Ba2 N2 O11 Ti6 (Cm, #8) / ML-r2SCAN+SOC / CB spin splitting: 0 meV
Ba5 Sr1 Te6 (C2/m, #12) / ML-r2SCAN+rVV10 and r2SCAN / total IR intensity: 1663 km/mol